Formula, Theory, Unrelaxed separation energy per unit area [J m-2]
1L BiOCl/Tl (0001), ML-r²SCAN+rVV10, 0.33
1L Bi2Se3/ZrSiS, ML-r²SCAN+rVV10, 0.30
1L MoS2/Ga (010), ML-r²SCAN+rVV10, 0.53
1L SnO/Re (0001), ML-r²SCAN+rVV10, 1.65
1L α-In2Se3 (tetrahedral In down)/Nb (110), ML-r²SCAN+rVV10, 5.50
1L WS2/Ir (110), ML-r²SCAN+rVV10, 1.76
monolayer Sb2Te3 on Td-WTe2, ML-r²SCAN+rVV10, 0.26
1L TiS3/Cu (110), ML-r²SCAN+rVV10, 1.51